Surrogate-model predictions.

| formula | symmetry | system | method | ionization potential (IP) [eV] |
|---|---|---|---|---|
| SnSi2As3 | C2/m | (20-1) surface, from the bulk band edges | ML-r2SCAN+rVV10 | 4.89 |
| (0 1 1) orthorhombic Zn$_2$PdO$_4$ surface | Pnma | from the bulk band edges | ML-HSE06 | 7.24 |
| (1 1 -1) monoclinic LaCO surface | C2/m | from the bulk band edges | ML-HSE06 | 6.28 |
| (1 0 0) monoclinic ZnGaCN$_3$ surface | Cc | from the bulk band edges | ML-r2SCAN+rVV10 | 6.04 |
| (01-11) trigonal RbAg$_2$SbS$_4$ surface | P3$_2$21 | from the bulk band edges | ML-r2SCAN | 5.05 |
| (2 0 -3) triclinic Zn$_2$Ta$_2$O$_7$ surface | P-1 | from the bulk band edges | ML-HSE06 | 8.46 |
| Y2ZnS4 | Fd-3m | (100) surface, from the bulk band edges | ML-r2SCAN+rVV10 | 6.00 |
| Y2ThSiON4 | Fmm2 | (113) surface, from the bulk band edges | ML-r2SCAN | 4.37 |
| (0001) trigonal BaMoAsO$_6$ surface | P312 | from the bulk band edges | ML-r2SCAN+U | 2.73 |
| (10-10) hexagonal Bi$_3$CdAlS$_7$ surface | P6$_3$ | from the bulk band edges | ML-r2SCAN | 6.07 |
| (0 0 1) triclinic Zn$_4$Ta$_2$O$_9$ surface | P-1 | from the bulk band edges | ML-r2SCAN | 6.71 |
| (2 1 1) cubic HgCd$_3$S$_4$ surface | P-43m | from the bulk band edges | ML-r2SCAN+rVV10 | 6.15 |